Approximate values from a learned model for known or invented materials:

When Mg3Te3H4C3N4O7 in P-1 is calculated with ML-r2SCAN+rVV10, the formation energy is -1.1 eV per atom.
When Cu2CoCl5 in Fmmm is calculated with ML-r2SCAN+U+rVV10, the formation energy is -0.7 eV per atom.
We ran ML-r2SCAN on La4Cu4O4Te3S in I-42d and found that its formation energy is -2.2 eV per atom.
When RbTl2PaF8 in I-4m2 is calculated with ML-r2SCAN, the formation energy is -3.3 eV per atom.